# ML estimates for real and hypothetical materials (not calculations)

ML-r2SCAN run on amorphous Hf66Si13Ta12Cu9 oxide (remark: a learned potential made the glass) finished: static dielectric constant = 16.3
ML-r2SCAN run on calcium copper rhodium fluoride (CaCuRhF6) (P42nm, #102) finished: electron effective mass = 3.3 m_e
ML-r²SCAN+rVV10 run on Sr2TeI2 (P-3m1, #164) finished: hole mass = 1.21 m_e
ML-r²SCAN with hybrid band edges run on amorphous Al0.9Be0.1O1.24N0.14/InAs (remark: a learned potential made the glass; this method failed a lab check) finished: electron barrier = 3.48 eV
ML-r²SCAN+rVV10 run on (1 2 0) lanthanum diphosphide surface (Immm, #71) finished: surface energy = 0.87 J/m2
ML-r2SCAN run on V-Co-Al compound V5CoAl6 (P6/mmm, #191) finished: predicted band gap = 0.00 eV
ML-r2SCAN run on amorphous SiO2/HfO2 with an oxide layer of 50% Ac and 50% P (remark: a learned potential made the glass; this method failed a lab check; the HfO2 is largely crystalline) finished: threshold shift = -0.501 V
ML-r2SCAN run on actinium copper silicide (Ac3Cu4Si4) (Immm, #71), (1 1 4) facet finished: surface energy = 1.09 J/m2
ML-r²SCAN+rVV10 run on WSi2(110)/single-layer HfSe2 junction finished: unrelaxed work of separation = 0.77 J/m²
ML-r²SCAN+rVV10 run on (11-20) ordered CdTe0.25Se0.75 surface (R3m, #160) finished: surface energy = 0.39 J/m2
ML-RPBE run on Y2MoRu5B2 (P4/mbm), (201) surface finished: work function = 3.69 eV
ML-HSE06 run on Sr3Al3Ge2SbO14 (P321, #150), chlorine substituting for oxygen (remark: further charges may be stable) finished: transition level above valence band (0/-1) = 4.28 eV
ML-r2SCAN run on Fe-Mg-Zn compound FeMgZn2 (Fm-3m, #225), (1 1 0) facet finished: work function = 4.14 eV
ML-r²SCAN with HSE06 band edges run on indium sesquioxide (Ia-3, #206), chlorine substituting for oxygen (remark: further charges may be stable) finished: transition level above valence band (+1/0) = 2.58 eV
ML-r²SCAN+rVV10 run on In(101) on a BaO-terminated cubic perovskite-type BaTiO3(001) substrate (remark: this method failed a lab check) finished: work of separation = 0.57 J/m²
ML-r²SCAN+rVV10 run on francium sodium tantalum selenide (FrNa2TaSe4) (I-42m, #121) finished: predicted band gap = 2.42 eV
ML-r2SCAN run on Li15La3Sn8Bi4 (Immm) finished: formation energy = -0.62 eV/atom
ML-r²SCAN with HSE06 band edges run on Si(110)/NbN interface (remark: this method failed a lab check) finished: electron barrier = 0.48 eV
ML-r2SCAN run on Y12ScMg45 (R-3m) finished: shear modulus = 24.7 GPa
ML-r²SCAN+rVV10 run on SrIn2O4(001) [Pnma] on AlF3(10-14) [R-3c] (remark: this method failed a lab check) finished: work of separation = 1.51 J/m²
ML-r²SCAN+rVV10 run on Hg3NpS2Cl6 (P2/m) finished: electron effective mass = 17.0 m_e
ML-r²SCAN+rVV10 with HSE06 band edges run on Ag(110)/single-layer antimonene junction (remark: this method failed a lab check) finished: electron barrier = 0.60 eV
ML-r2SCAN run on niobium metal, dilute Si solute finished: heat of solution from its element = -1.10 eV
ML-HSE06 run on lithium nitridoborate (P21/c, #14), tellurium substituting for nitrogen (remark: further charges may be stable) finished: transition level above valence band (+1/0) = 3.19 eV
ML-r²SCAN+rVV10 with HSE06 band edges run on AlGaN2(010) [Pmc21] [wurtzite (10-10)]/SrTiO3(100) [Pm-3m] heterointerface finished: valence offset (film less substrate) = 0.68 eV
ML-r²SCAN on a learned potential's paths run on Ti8CO3 (C2/m, #12), titanium diffusion via vacancies, path: the easiest finished: migration barrier = 1.71 eV
ML-HSE06 + spin-orbit coupling run on MgS0.9375Se0.0625/In0.625Al0.375As heterojunction (substrate: AlAs0.75Sb0.25(001)) (remark: this method failed a lab check) finished: electron barrier from the first layer into the second = -0.68 eV
ML-RPBE run on URhGa (P-62m), (11-21) surface finished: adsorption energy of OH by RPBE = -1.45 eV
ML-PBEsol run on Mg-In-Ga compound MgIn4Ga (C2/m, #12), (3 1 1) facet finished: work function = 3.94 eV
ML-HSE06 run on RbMnBrCl2 (R-3m, #166) finished: predicted band gap = 5.06 eV
ML-r2SCAN run on Ba-Mg-Co compound Ba4MgCo (I4mm, #107) finished: formation energy = 0.12 eV/atom
ML-r²SCAN+rVV10 with HSE06 band edges run on CaSnO3(010) [Pnma]/Bi4Ge3O12(100) [I-43d] heterointerface finished: valence offset (film less substrate) = -0.44 eV